Estimates, from a fitted model

ML-estimated polycrystalline bulk modulus [gigapascals]
Sc2PdCS6 | 37.1
MgSi(OH)6 | 54
MgTi4Cu3O12 | 203
K2SBr6 | 16.4
TeBr2O8 | 22.2
Y3Sb2Te | 61
Ba4Ag3PbF15 | 53
La0.96Zr0.106Al0.8873Ga0.0467 | 58
Al0.2In0.6Co6.32W0.88 | 196
LaCrP3 | 105
Pm-3m LaGe3 | 67
P4/n KCoF4 | 37.5
Si2Ru | 199
Gd0.75La0.25Co5 | 120
Zr4NiBi2 | 97
Ag0.4Te0.6 | 39.8
TiGeO4 | 215
Au0.8Sb0.2 | 113
Ti5Se8 | 68
Ba3MoNb0.21Ta0.79O8.5 | 73
H4CSeN2 | 8.2
HoAs5O14 | 66
Cd0.96Be0.04Se | 54
potassium metagermanate | 47.4